Estimates, from a fitted model

For each compound: ML-estimated lattice component of the thermal conductivity [W/(m K)]; ML-estimated atomic volume [Å³]; ML-estimated total thermal conductivity [W m⁻¹ K⁻¹]
Zn<sub>2</sub>Yb<sub>3</sub>Sb<sub>6</sub> | 1.58, 25.8, 7.2
Co<sub>2</sub>SrC<sub>2</sub> | 13.5, 13.67, 13.2
EuCo6Sn6 | 2.86, 17.34, 6.8
SrMg2Bi2 | 4.03, 31.6, 3.82
Sc10In3Si3Te9S12 | 1.81, 24.7, 1.09
Pd<sub>3</sub>Cs<sub>2</sub>Se<sub>2</sub> | 0.80, 29.8, 2.17
Sr5Cd(Al2Se5)3 | 1.01, 26.8, 0.74
CuYbSb<sub>2</sub> (space group No. 129) | 2.14, 22.4, 15.1
Sn<sub>4</sub>Tl<sub>6</sub>Ba<sub>2</sub>Te<sub>2</sub>S<sub>11</sub> | 0.434, 29.1, 0.353
AlNb<sub>5</sub>Sb<sub>2</sub> | 7.5, 18.24, 12.5
Eu2Cr9Se11 | 2.00, 20.5, 1.28
Pd<sub>2</sub>CuY | 3.47, 16.74, 44.5
Ce<sub>0.94</sub>Li<sub>0.06</sub> | 2.08, 32.9, 8.0
MgAg<sub>2</sub>SiTe<sub>4</sub> (space group No. 82) | 0.62, 30.0, 0.64
FeV<sub>3</sub>Se<sub>10</sub> | 3.16, 22.2, 1.53
Sn<sub>2</sub>TeS | 0.79, 28.0, 0.81